Li3MnNbO6 (lithium manganese niobium oxide) (C2) by ML-r2SCAN+U shifted to the HSE06 gap => direct absorption onset at α = 10 μm⁻¹ 4.28 eV
PtAu2ZrO5 (Pmn21) by ML-r2SCAN => Debye temp. (from avg. phonon frequency) 621 K
Sr2Sc5Sn3 intermetallic (Ibam) by ML-r2SCAN => electronic density of states at the Fermi level N(E_F) 0.487 per eV per atom
Bi3AsSe6 (Cmc21), (1 3 0) surface, from the bulk band edges by ML-r2SCAN+rVV10 => electron affinity (EA) 4.12 eV
OsS2F (P3m1) by ML-r2SCAN+rVV10 => m_n* parallel to the (001) plane 0.72 m0
Ba3SrAl8Ag12 intermetallic (P-43n) by ML-r2SCAN => T_vis of a 10 nm film 27.7 %
CaIn2S4 (Pbcn) by ML-r2SCAN shifted to the HSE06 gap => estimated absorption onset relative to the band gap 0.142 eV
CaPd2Sn2 intermetallic (I4/mmm) by ML-r2SCAN => localized surface plasmon resonance quality factor −ε_1/ε_2 at 633 nm 0.86
Na8Cr3O12I2 (P63/m) by ML-r2SCAN shifted to the HSE06 gap => Δn(λ → ∞) 0.0237
Fe2ZnSi2 (iron zinc silicide) (P-3m1) by ML-r2SCAN => imaginary dielectric function ε_2(633 nm) 17.3
Dy2CF2 (P-3m1) by ML-r2SCAN => spacing of the two lowest CBs 2.98 eV
Co on c-BN(110) by ML-r2SCAN with HSE06 band edges (remark: this method failed a lab check) => p-type barrier height 2.76 eV
CuSiGeO3 (Pnma) by ML-r2SCAN => μ_0M 0.007 T
KNa2Ga3Te2Se4 (C2/c) by ML-HSE06 => estimated direct band gap 2.54 eV
Sc2MnIn9 (P4/mmm) by ML-r2SCAN => electronic density of states at the Fermi level N(E_F) 0.422 per eV per atom
Tc2FeAl3 intermetallic (Pmmm) by ML-r2SCAN => v_m 3.85 km s⁻¹
Hf4GaGe7 (hafnium gallium germanide) (I-4m2) by ML-r2SCAN => interband part of Im ε(ω) at a photon energy of 5 eV 13.5
La2OsIn intermetallic (P4/mmm) by ML-r2SCAN+rVV10 => net magnetic moment μ 0.000 Bohr magnetons per atom
K5Co19 intermetallic (I4/m) by ML-r2SCAN => interband part of Im ε(ω) at a photon energy of 1.25 eV 20.1
Mn2V3FeCu3 intermetallic (Pn-3m) by ML-r2SCAN => real part of the dielectric constant at a wavelength of 633 nm 2.1
YRh6Ge6 (yttrium rhodium germanide) (P6/mmm) by ML-r2SCAN => lowest plasmon energy 19.3 eV
YH2 (yttrium hydride) (Fm-3m) by ML-r2SCAN => reflectance dip wavelength 685 nm
Ge2MnF8 (Cm) by ML-r2SCAN+U+rVV10 => highest lattice vibrational frequency 698 cm^-1
Ca3SiO (Pnma) by ML-r2SCAN => vibrational free energy at 600 K -115 meV atom⁻¹
Ce4Ga9Si3Pd4 (I4mm) by ML-r2SCAN => abs(P(E_F)) 0.7 %
CoZnAl2 intermetallic (P42/mnm) by ML-r2SCAN => N(E_F) 0.197 per eV per atom
Tl2ScSbTe4 (P2/m) by ML-r2SCAN+rVV10 => volume 32.6 Å^3/atom
Ag3AuS2 (silver gold sulfide) (R32) by ML-r2SCAN => maximum piezoelectric coupling k² for the thickness mode 0.17 %
BaFeAlP2O8(OH)2 (C2/c) by ML-HSE06 => estimated direct band gap 4.08 eV
InWO4 (indium tungsten oxide) (P-1) by ML-r2SCAN => 11 component of the elastic stiffness tensor in Voigt notation 278 GPa
ScPdAl5 intermetallic (P4/mmm) by ML-r2SCAN => N(E_F) 0.301 per eV per atom
Ag8Mo4PdRh3 intermetallic (P21/m) by ML-r2SCAN => interband part of Im ε(ω) at a photon energy of 2 eV 27.0